ML-DFT-r2SCAN gives amorphous In46Zr27Sc27 oxide (remark: a learned potential made the glass) a DC dielectric constant of 19.4.